Neural-network predictions for known or invented materials

When (AsO)(IF₅)(AsO₃) [P1̄] is calculated with ML-r2SCAN+rVV10, the ρ is 4.11 g/cm^3.
When Nd₁₂Mg₂In₅Pt₇ [I4/mcm] is calculated with ML-DFT (r2SCAN), the ρ is 9.00 g/cm^3.